Rough figures, taken from calculations and perturbed at random

We ran approximate HSE06 on Sn on Hf's site next to interstitial F in monoclinic HfO2 in P21/c (remark: Sn_Hf–F_i can rearrange into a lower defect; F_i can rearrange into a lower defect) and found that its binding energy of the complex formed via Sn_Hf(-2) + F_i(-1) → Sn_Hf–F_i(-3) is 0.35 eV.